Surrogate-model predictions

ML-estimated r2SCAN meta-GGA run on ordered zinc blende In₀.₅Ga₀.₅As, diffusion of interstitial manganese, neutral finished: migration barrier = 0.35 eV
estimated HSE06 hybrid DFT run on hafnium(IV) oxide (No. 29), vacancy–niobium defect pair (Va_{Hf}–Nb_{Hf}) finished: binding energy of the complex for neutral pair from neutral constituents (positive means attraction) = 2.8 eV
surrogate HSE06 hybrid DFT run on diamond cubic Si (Fd-3m), Ag on Si's site next to interstitial N (remark: shallow levels aren't counted) finished: (1−/0) thermodynamic transition level below the conduction band edge = 0.36 eV
ML-predicted HSE06 hybrid DFT run on sapphire (aluminum(III) oxide), tellurium–boron defect pair (Te_{O}–B_{Al}) finished: binding energy of the complex for neutral pair from neutral constituents (positive means attraction) = 1.6 eV
surrogate HSE06 hybrid DFT run on beta-Ga2O3 (C2/m), As on O's site next to interstitial Ga (remark: shallow levels aren't counted) finished: (0/2+) thermodynamic transition level above the valence band edge = 4 eV
estimated HSE06 hybrid DFT run on monoclinic zirconium(IV) oxide, sodium–nitrogen defect pair (Naᵢ–N_{O}) finished: binding energy of the complex for Fermi level at the conduction band minimum (positive means attraction) = 0.18 eV
ML-predicted HSE06 hybrid DFT run on zinc blende boron monoarsenide, diffusion of interstitial germanium, +2 charge state finished: migration barrier = 2.03 eV
surrogate HSE06 hybrid DFT run on ordered Hf₀.₅Zr₀.₅O₂ (No. 7), zirconium–magnesium defect pair (Zrᵢ–Mg_{Hf}), an ordered alloy (remark: shallow levels aren't counted) finished: (1−/0) thermodynamic transition level below the conduction band edge = 0.77 eV
ML-predicted HSE06 hybrid DFT run on wurtzite aluminium nitride (No. 186), lithium–germanium defect pair (Liᵢ–Ge_{Al}) finished: binding energy of the complex for (Ge_{Al}–Liᵢ)²⁺ from Ge_{Al}¹⁺ + Liᵢ¹⁺ (positive means attraction) = -0.55 eV
ML-HSE06 hybrid DFT run on α-quartz silicon(IV) oxide, phosphorus–germanium defect pair (P_{Si}–Ge_{Si}) (remark: shallow levels aren't counted) finished: (1−/1+) thermodynamic transition level above the valence band edge = 5.52 eV
ML-predicted r2SCAN meta-GGA run on Ge (Fd-3m), Hf migration by the interstitial mechanism, diamond-cubic, charge +2 finished: migration barrier = 1.47 eV
ML-estimated HSE06 hybrid DFT run on zinc blende gallium monoarsenide (No. 216), oxygen–germanium defect pair (O_{As}–Ge_{Ga}) finished: binding energy of the complex for (Ge_{Ga}–O_{As})⁰ from Ge_{Ga}¹⁺ + O_{As}¹⁻ (positive means attraction) = 1 eV
ML-HSE06 hybrid DFT run on cubic Sc2O3 (Ia-3), Al on Sc's site next to Lu on Sc's site (remark: shallow levels aren't counted) finished: (0/1+) thermodynamic transition level above the valence band edge = 0.53 eV
ML-HSE06 hybrid DFT run on bixbyite diindium trioxide (No. 206), copper–calcium defect pair (Cuᵢ–Ca_{In}) finished: binding energy of the complex for neutral pair from neutral constituents (positive means attraction) = 2.76 eV
ML-predicted HSE06 hybrid DFT run on 4H-carborundum, palladium–nitrogen defect pair (Pd_{C}–N_{C}) finished: binding energy of the complex for Fermi level in the middle of the gap (positive means attraction) = 0.34 eV
ML-HSE06 hybrid DFT run on wurtzite ZnO (P63mc), Cu on Zn's site next to interstitial Na finished: binding energy of the complex for (Cu_{Zn}–Naᵢ)⁰ from Cu_{Zn}⁰ + Naᵢ¹⁺ + e⁻ (positive means attraction) = 0.85 eV
surrogate HSE06 hybrid DFT run on hexagonal gallium mononitride, yttrium–tantalum defect pair (Y_{Ga}–Ta_{Ga}) finished: binding energy of the complex for (Ta_{Ga}–Y_{Ga})¹⁺ from Ta_{Ga}¹⁺ + Y_{Ga}⁰ (positive means attraction) = 0.24 eV
ML-estimated HSE06 hybrid DFT run on beta-Si3N4 (P63/m), Al on Si's site next to Nb on Si's site finished: binding energy of the complex for Fermi level in the middle of the gap (positive means attraction) = 0.68 eV
estimated HSE06 hybrid DFT run on tetragonal rutile tin(IV) oxide, lithium–vacancy defect pair (Liᵢ–Va_{O}) finished: binding energy of the complex for (Va_{O}–Liᵢ)¹⁺ from Va_{O}⁰ + Liᵢ¹⁺ (positive means attraction) = 0.26 eV
ML-HSE06 hybrid DFT run on cubic yttrium sesquioxide (No. 206), cobalt–iron defect pair (Coᵢ–Fe_{Y}) (remark: shallow levels aren't counted) finished: (1−/0) thermodynamic transition level above the valence band edge = 4.46 eV
ML-estimated HSE06 hybrid DFT run on zinc blende ZnTe, vacancy-assisted diffusion of substitutional magnesium on zinc sites, -2 charge state finished: migration barrier = 1.25 eV
ML-r2SCAN meta-GGA run on zinc blende gallium(III) antimonide, diffusion of interstitial vanadium, +2 charge state finished: migration barrier = 1.15 eV
ML-estimated r2SCAN meta-GGA run on α-quartz germanium(IV) oxide, diffusion of interstitial cobalt, +3 charge state finished: migration barrier = 0.45 eV
ML-estimated HSE06 hybrid DFT run on alpha-beryllium monoxide, sodium–lithium defect pair (Naᵢ–Li_{Be}) finished: binding energy of the complex for (Li_{Be}–Naᵢ)²⁻ from Li_{Be}¹⁻ + Naᵢ¹⁻ (positive means attraction) = -0.15 eV